Learned estimates of DFT results (not simulated directly).

When the (001) surface of AgGaSe2 in I-42d is calculated with ML-r2SCAN+rVV10, the ionization potential is 5.83 eV.

When a (1 1 1) slab of ordered Ba0.25Sr0.25Ca0.5ClF in P-1 is calculated with ML-r²SCAN, the ionization potential is 7.18 eV.